Surrogate-model predictions

| Formula | System | Functional | Result |
|---|---|---|---|
| tetragonal germanium dioxide | arsenic–lithium defect pair (AsO–LiGe) | surrogate DFT-HSE06 | E_bind (As_O^{+} + Li_Ge^{-} -> (As_O-Li_Ge)^{0}, energy released on pairing) 4.57 eV |
| CuAu-type In0.5Ga0.5As | nitrogen–vacancy defect pair (NAs–VGa), ordered alloy phase | ML-DFT-HSE06 | E_bind (N_As^{0} + V_Ga^{-} -> (N_As-V_Ga)^{-}, energy released on pairing) 0.33 eV |
| c-indium oxide | iodine–chromium defect pair (I_O–Cr_i) | surrogate DFT-HSE06 | E_bind (I_O^{+} + Cr_i^{3+} -> (I_O-Cr_i)^{4+}, energy released on pairing) -1.15 eV |
| AlN (aluminum nitride) | indium–magnesium defect pair (InAl–MgAl) | surrogate DFT-HSE06 | E_bind (Fermi level at the conduction band minimum, energy released on pairing) -0.05 eV |